amorphous B43Sc37Ca20 oxide | ML-r2SCAN+rVV10 (remark: a learned potential made the glass) | Young modulus 84 GPa
amorphous Nb62Zr19Hf19 oxide | ML-r2SCAN+rVV10 (remark: a learned potential made the glass) | Young modulus 92 GPa
Fe0.82B0.1P0.08 metallic glass | ML-r²SCAN (remark: a learned potential made the glass; the modulus is about 15% above a fully relaxed glass's) | Young modulus 154 GPa
amorphous W37Ge22Te41 | ML-r2SCAN+rVV10 (remark: a learned potential made the glass) | Young modulus 52.5 GPa
amorphous Ti43Si39Zr10Sn8 oxide | ML-r2SCAN+rVV10 (remark: a learned potential made the glass) | Young modulus 86 GPa
amorphous Ge61Ga22La9Ti8 oxide | ML-r2SCAN+rVV10 (remark: a learned potential made the glass) | Young modulus 69 GPa
Fe0.79B0.16Si0.05 metallic glass | ML-r²SCAN (remark: a learned potential made the glass; the modulus is about 15% above a fully relaxed glass's) | Young modulus 168 GPa
amorphous W56Ni25Al19 oxynitride with 50% N | ML-r2SCAN+rVV10 (remark: a learned potential made the glass) | Young modulus 114 GPa